As3Te4 (C2/m, monoclinic)
functional: ML-r2SCAN+rVV10
T_lum (film thickness 10 nm): 10.7 %

Ta4WRu5 (P4/mmm, tetragonal)
functional: ML-r2SCAN
T_lum (film thickness 10 nm): 15.8 %

ZrTi5Bi6Pd5Ru4 (R-3m)
functional: ML-r2SCAN
T_lum (film thickness 10 nm): 17.0 %

Hf4IrPd (P4/mmm)
functional: ML-r2SCAN
T_lum (film thickness 10 nm): 21.4 %

Mo3Te2S4 (P3m1, trigonal)
functional: ML-r2SCAN+rVV10
T_lum (film thickness 10 nm): 31.8 %

ZnSnAs (F-43m, cubic)
functional: ML-r2SCAN
T_lum (film thickness 10 nm): 35.7 %

Y2Pd3 (Immm, orthorhombic)
functional: ML-r2SCAN
T_lum (film thickness 10 nm): 32.6 %

USc2FeC4 (Immm, orthorhombic)
functional: ML-r2SCAN
T_lum (film thickness 10 nm): 28.9 %

SrPd5Se2 (Immm, orthorhombic)
functional: ML-r2SCAN
T_lum (film thickness 10 nm): 34.6 %

Ti2MnCoRh2Ir2 (I4/mmm)
functional: ML-r2SCAN
T_lum (film thickness 10 nm): 13.4 %

YSc3Au4 (F-43m)
functional: ML-r2SCAN
T_lum (film thickness 10 nm): 55.6 %

Zr3TiZn8Cu3Ir (Cmm2, orthorhombic)
functional: ML-r2SCAN
T_lum (film thickness 10 nm): 22.7 %

Ca3MgCu3 (P21/m, monoclinic)
functional: ML-r2SCAN
T_lum (film thickness 10 nm): 46.6 %

PtAu3Ti8 (Fmmm, orthorhombic)
functional: ML-r2SCAN
T_lum (film thickness 10 nm): 18.4 %

ZrSc2Ta2Ir4Pt (Pm, monoclinic)
functional: ML-r2SCAN
T_lum (film thickness 10 nm): 22.8 %

Mg2MnZn3SiAg (P4/mmm, tetragonal)
functional: ML-r2SCAN
T_lum (film thickness 10 nm): 17.9 %

ordered Ga2.5Al0.5Ti2 (Cm, monoclinic)
functional: ML-r2SCAN
T_lum (film thickness 10 nm): 23.6 %

ScCaZn2Ga2 (P-3m1, trigonal)
functional: ML-r2SCAN
T_lum (film thickness 10 nm): 28.4 %

Zr4TaGa3 (I4/mcm, tetragonal)
functional: ML-r2SCAN
T_lum (film thickness 10 nm): 25.3 %

TiPtP (P-62m, hexagonal)
functional: ML-r2SCAN
T_lum (film thickness 10 nm): 23.9 %

Ca2Ga3Si (Cm, monoclinic)
functional: ML-r2SCAN
T_lum (film thickness 10 nm): 19.6 %

TaCoPdGa (F-43m, cubic)
functional: ML-r2SCAN
T_lum (film thickness 10 nm): 25.0 %

SrMo3Pd4 (R-3m, rhombohedral)
functional: ML-r2SCAN
T_lum (film thickness 10 nm): 19.7 %

Ir4Ag3Au (I4/mmm, tetragonal)
functional: ML-r2SCAN
T_lum (film thickness 10 nm): 17.6 %

La6YBRh13 (P-62m, hexagonal)
functional: ML-r2SCAN
T_lum (film thickness 10 nm): 21.5 %

BaCa4Ga (P4/mmm, tetragonal)
functional: ML-r2SCAN
T_lum (film thickness 10 nm): 53.0 %

Ca2Hf2MgCr5 (P4/mmm, tetragonal)
functional: ML-r2SCAN
T_lum (film thickness 10 nm): 30.0 %

GePd5Se8 (F-43m, cubic)
functional: ML-r2SCAN
T_lum (film thickness 10 nm): 26.4 %

Ca4AgAu3 (Pmm2, orthorhombic)
functional: ML-r2SCAN
T_lum (film thickness 10 nm): 46.2 %

Y8Cu23Ni3Sb4Ru (P1)
functional: ML-r2SCAN
T_lum (film thickness 10 nm): 26.0 %

CaV (R-3m, rhombohedral)
functional: ML-r2SCAN+rVV10
T_lum (film thickness 10 nm): 32.8 %

HoIr2Ge2 (P4/nmm, tetragonal)
functional: ML-r2SCAN
T_lum (film thickness 10 nm): 28.9 %